Rough figures, taken from calculations and perturbed at random

Compound & Symmetry & Case & Method & Remark & Result \\
\hline
Y3Al5O12 & Ia-3d & interstitial tantalum diffusion, garnet, charge +2, unpaired electrons: 1 & approximate r2SCAN & By the program's test, r2SCAN's top is a crossing of two electronic states, and not a smooth saddle & activation energy for migration (in all three dimensions) 2.01 eV \\
SiGe, ordered as zinc blende (the real alloy is random) & - & complex of the Ge vacancy and an O interstitial & approximate HSE06 & v_Ge–O_i can rearrange into a lower defect; v_Ge(0) can rearrange into a lower defect & binding energy with the Fermi level at the valence band's top 2.33 eV \\
monoclinic ZrO2 & P21/c & Ca_Zr substitution paired with Mg replacing a Zr atom & approximate HSE06 & the host may rearrange around Ca_Zr–Mg_Zr(0); the host may rearrange around Ca_Zr–Mg_Zr(-1) & transition level above valence band (0/-1) 1.05 eV \\
Ag & Fm-3m & vacancy-mediated Cr_Ag (V_Ag partner), fcc & approximate r2SCAN & - & energy barrier for diffusion (excluding formation) (in all three dimensions) 0.52 eV \\